## Zn (10-10)/single-layer ZrSe2 contact
ML-r²SCAN+rVV10 results
unrelaxed work of separation: 0.49 J/m²

## tetragonal RaSr2AlO4F (I4/mcm), Al-site Co (Co(Al)), under the most favorable growth conditions for the defect
ML-r²SCAN with HSE06 band edges results
remark: further charges may be stable
formation energy with Fermi level in mid gap: -0.22 eV

## triclinic Ca4In2Te2Se5 (P1)
ML-r²SCAN results
bulk modulus: 32.7 GPa

## Zr2CTe (R3m)
ML-r²SCAN results
shear modulus: 100 GPa

## triclinic Ca16HfZr15O48 (P-1), Ca-site vanadium
ML-HSE06 results
remark: further charges may be stable
transition level above valence band (0/-1): 4.89 eV

## Fm-3m Au (100) on R-3m Al4C3 (0001)
ML-r²SCAN+rVV10 results
remark: this method failed a lab check
work of separation: 1.28 J/m²

## MgGe12Bi4Te2Se5 (Cmmm)
ML-r²SCAN results
phonon-limited resistivity at 300 K: 77 μΩ cm

## orthorhombic Na2ZnSiSe4 (Fddd)
ML-r²SCAN+rVV10 results
hole mass: 1.11 m_e

## β-Ga2O3 (100)/Ba interface
ML-r²SCAN results
interface energy: -4.15 J/m²

## GaN (000-1)/ScRh3 interface
ML-r²SCAN with HSE06 band edges results
remark: this method failed a lab check
electron barrier: 0.17 eV

## hexagonal Ca3SnS5 (P-6m2)
ML-r²SCAN results
bulk modulus: 51.7 GPa

## cubic Ba6GeO8 (Fm-3m), interstitial Ba (Ba(i)), under the most favorable growth conditions for the defect
ML-r²SCAN with HSE06 band edges results
remark: further charges may be stable
formation energy with Fermi level in mid gap: 0.37 eV